ML-r²SCAN gives PdIr$_2$BiSr$_{10}$O$_{18}$ in Imm2, No. 44 a r2SCAN-calculated gap in the absence of spin-orbit effects of 0.34 eV.
ML-HSE gives CuSeCN (copper(I) selenocyanate) in R3m, No. 160 an average volume per atom of 19.8 Å^3/atom.
ML-r²SCAN gives GaRhCu in I4mm, No. 107 a reflectance at 633 nm of 56.5 %.
ML-HSE predicts that VCdO$_3$ in P2$_1$/c, No. 14 has an optical reflectivity at photon energies below E$_g$ of 0.145.
ML-r²SCAN gives Ag$_4$Fe$_3$Si$_8$ in R$\bar{3}$m, No. 166 a modulus of the electron spin polarization P(E$_F$) of 0.4 %.
ML-r²SCAN predicts that CuHf4N3 in R-3m has an imaginary part of the dielectric constant due to interband transitions at 5 eV of 4.99.
ML-r²SCAN predicts that Sc$_2$(TeO$_3$)$_3$ (scandium tellurite) in P2$_1$/c, No. 14 has an I$_{IR}$ of the strongest band of 1608 km/mol.
ML-r²SCAN predicts that Au$_3$Rh$_3$IrNi$_9$Ta$_8$ in P$\bar{4}$m2, No. 115 has an imaginary part of the dielectric constant due to interband transitions at 1.25 eV of 30.4.
ML-r²SCAN gives Cu$_2$ZnAu$_2$ in P$\bar{3}$m1, No. 164 a reflectance trough wavelength of 444 nm.
ML-r2SCAN+rVV10 shifted to the HSE06 gap gives TaRb$_2$SF$_5$ in I4mm, No. 107 a photon energy hν at the 10 per micron onset of direct absorption of 5.80 eV.
ML-r2SCAN+rVV10 gives Cd (0001) on scheelite-structured CaMoO$_4$ (112) (remark: this method failed a lab check) a min(W$_{sep}$, 2γ_metal) of 0.413 J m⁻².
ML-r²SCAN gives Bi$_2$TiNaO$_6$ in R32, No. 155 an energy of cohesion of 4.62 eV per atom.
ML-r2SCAN+rVV10 shifted to the HSE06 gap gives Cs2KBP2 in C2/c a photon energy hν at the 1 per micron onset of direct absorption of 2.74 eV.
ML-r2SCAN + SOC gives C5Cl4N4S in Ibam a r2SCAN+SOC band gap of 2.71 eV.
ML-r2SCAN+U gives AcFe$_3$B$_4$O$_{12}$ in R32, No. 155 (temperature: 300 K) a lattice thermal conductivity along the c axis of 3.7 W/m-K.
ML-r2SCAN+rVV10 with HSE06 band edges predicts that a film of Au(100) on LiCoO2(10-14) (remark: this method failed a lab check) has a Schottky barrier Φ$_p$ of 2.20 eV.